Machine-learning estimates, not calculations

{"compound": "rhombohedral lanthanum aluminum oxide", "space_group": "R-3c, No. 167", "system": "Sr_La–As_O center", "method": "ML-estimated HSE", "remark": "shallow levels aren't counted", "(6+/4+) CTL above the VBM [eV]": 0.65}
{"compound": "GaN (gallium(III) nitride)", "system": "Be_i–Si_Ga center", "method": "ML-estimated HSE", "remark": "shallow levels aren't counted", "(3+/1+) CTL above the VBM [eV]": 2.81}
{"compound": "monoclinic zirconium oxide", "system": "La_Zr–As_Zr center", "method": "surrogate HSE", "remark": "shallow levels aren't counted", "(1+/0) CTL above the VBM [eV]": 0.78}
{"compound": "θ-aluminium oxide", "system": "H_i–C_i center", "method": "surrogate HSE", "remark": "shallow levels aren't counted", "(1+/0) CTL above the VBM [eV]": 3.62}
{"compound": "GaAs (gallium(III) arsenide)", "system": "Va_As–P_Ga center", "method": "estimated HSE", "remark": "shallow levels aren't counted", "(1+/0) CTL above the VBM [eV]": 0.88}
{"compound": "β-gallia", "system": "N_O–C_O center", "method": "estimated HSE", "remark": "shallow levels aren't counted", "(1+/1-) CTL above the VBM [eV]": 3.03}
{"compound": "Cu2O", "space_group": "Pn-3m", "system": "Si on Cu's site next to interstitial Co", "method": "estimated HSE", "remark": "shallow levels aren't counted", "(1+/0) CTL above the VBM [eV]": 1.22}
{"compound": "monoclinic hafnium dioxide", "space_group": "P21/c, No. 14", "system": "Ta_Hf–Sc_Hf center", "method": "estimated HSE", "remark": "shallow levels aren't counted", "(0/1-) CTL above the VBM [eV]": 4.79}
{"compound": "diamond (carbon)", "system": "Ni_i–Co_i center", "method": "ML-estimated HSE", "remark": "shallow levels aren't counted", "(1+/0) CTL above the VBM [eV]": 2.98}
{"compound": "beta-carborundum", "system": "Sn_C–B_C center", "method": "ML-predicted HSE", "remark": "shallow levels aren't counted", "(0/1-) CTL above the VBM [eV]": 1.53}
{"compound": "CuAu-I ordered InGaAs2", "space_group": "P-4m2", "system": "K on Ga's site next to Zn on Ga's site, an ordered alloy", "method": "estimated HSE", "remark": "shallow levels aren't counted", "(0/1-) CTL above the VBM [eV]": 0.17}
{"compound": "zinc-blende ZnS", "space_group": "F-43m", "system": "As on S's site next to B on Zn's site", "method": "ML-estimated HSE", "remark": "shallow levels aren't counted", "(1+/0) CTL above the VBM [eV]": 0.4}